Calculated results with some random noise added

At the approximate HSE06 level, the 1NN complex of Sc on the Si sublattice with a single Al atom replacing Si in 4H-SiC (P63mc) shows a binding energy (positive if they attract) (Al_Si(-1) + Sc_Si(-1) → Al_Si–Sc_Si(-2)) of -0.77 eV.